{"formula": "monoclinic SnBaS₂", "sg": "P2₁/c", "case": "calculated at 300 K", "xc": "ML-r2SCAN+rVV10", "lattice thermal diffusivity [mm²/s]": 1.04}
{"formula": "monoclinic PdMgF₄", "sg": "P2₁/c", "case": "calculated at 300 K", "xc": "ML-r2SCAN+U", "lattice thermal diffusivity [mm²/s]": 2.84}
{"formula": "monoclinic Ho₅O₁₀Se₂Br₃", "sg": "C2/m", "case": "calculated at 300 K", "xc": "ML-r²SCAN", "lattice thermal diffusivity [mm²/s]": 0.58}
{"formula": "Na3(OH)Te", "sg": "R3m", "case": "at 300 K", "xc": "ML-r2SCAN+U", "lattice thermal diffusivity [mm²/s]": 0.89}
{"formula": "orthorhombic CsPTeS₂", "sg": "Immm", "case": "calculated at 300 K", "xc": "ML-r2SCAN+rVV10", "lattice thermal diffusivity [mm²/s]": 0.54}
{"formula": "NaAgS2O3·H2O", "sg": "Pc", "case": "at 300 K", "xc": "ML-r²SCAN", "lattice thermal diffusivity [mm²/s]": 0.43}
{"formula": "tetragonal CoNiMg₁₄O₁₆", "sg": "P4/mmm", "case": "calculated at 300 K", "xc": "ML-r2SCAN+U", "lattice thermal diffusivity [mm²/s]": 9.8}
{"formula": "BaSc4Si4Ge3O21", "sg": "P-1", "case": "at 300 K", "xc": "ML-r²SCAN", "lattice thermal diffusivity [mm²/s]": 1.84}
{"formula": "NaIn3P2Te2", "sg": "P-4m2", "case": "at 300 K", "xc": "ML-r2SCAN+rVV10", "lattice thermal diffusivity [mm²/s]": 2.29}
{"formula": "K4Li2AsPO8", "sg": "C2/m", "case": "at 300 K", "xc": "ML-r²SCAN", "lattice thermal diffusivity [mm²/s]": 0.46}
{"formula": "rhombohedral Er₂Rb₃Cl₉", "sg": "R-3c", "case": "calculated at 300 K", "xc": "ML-r2SCAN+rVV10", "lattice thermal diffusivity [mm²/s]": 0.292}
{"formula": "huntite-type GdAl₃B₄O₁₂", "case": "calculated at 300 K", "xc": "ML-r²SCAN", "lattice thermal diffusivity [mm²/s]": 3.72}
{"formula": "CdHgS2", "sg": "Cm", "case": "at 300 K", "xc": "ML-r²SCAN", "lattice thermal diffusivity [mm²/s]": 0.53}
{"formula": "orthorhombic CoNpAgO₄", "sg": "Imma", "case": "calculated at 300 K", "xc": "ML-r²SCAN", "lattice thermal diffusivity [mm²/s]": 0.97}
{"formula": "hexagonal Ta₇DyO₁₉", "sg": "P-6c2", "case": "calculated at 300 K", "xc": "ML-r²SCAN", "lattice thermal diffusivity [mm²/s]": 0.80}
{"formula": "MnRbTaO4", "sg": "Fmmm", "case": "at 300 K", "xc": "ML-r2SCAN+U", "lattice thermal diffusivity [mm²/s]": 0.83}